SnCu4P10 (space group R3m), sulfur substitutional on phosphorus; ML-HSE06 (remark: further charges may be stable); (1+/0) donor level above the valence band 1.01 eV
LiCeYTeS3 (space group I-4), interstitial Y; ML-r²SCAN+rVV10 with HSE06 band edges (remark: further charges may be stable); (1+/0) donor level above the valence band 1.16 eV
CaY2RhO6 (space group P21/c), interstitial O; ML-DD-RSH-CAM (remark: further charges may be stable); (1+/0) donor level above the valence band 1.10 eV
Cs2TlSb (space group Fm-3m), Sb vacancy; ML-HSE06 (remark: further charges may be stable); (1+/0) donor level above the valence band 1.05 eV
YAsO4 (space group I41/amd), native yttrium interstitial; ML-HSE06 (remark: further charges may be stable); (1+/0) donor level above the valence band 4.50 eV
KYO2 (space group C2/c), interstitial K; ML-DD-RSH-CAM (remark: further charges may be stable); (1+/0) donor level above the valence band 7.03 eV
Zn2MgO3 (space group Imm2), fluorine substitutional on oxygen; ML-r²SCAN with HSE06 band edges (remark: further charges may be stable); (1+/0) donor level above the valence band 3.19 eV
Ga2CaGe2O8 (space group P21/c), arsenic substitutional on germanium; ML-r²SCAN with HSE06 band edges (remark: further charges may be stable); (1+/0) donor level above the valence band 3.96 eV